Calculated results with some random noise added

* monoclinic HfO2, substitutional Sc on the Hf site immediately neighbouring the W-on-Hf substitution: approximate HSE06 position of the 0/-1 level above the VBM 4.35 eV
* alpha-Al2O3 (R-3c), one Ca atom in place of a host Al atom and Cl at a site normally held by O side by side: approximate HSE06 binding energy at E_F = the valence band's top -0.09 eV
* 4H-silicon carbide, complex formed by C-site Cl and Si-site vanadium: approximate DFT-HSE06 (remark: Cl_C–vanadium_Si(+4) may not be converged; at or just beyond a band edge in HSE06) transition level above valence band (+4/+3) 0.21 eV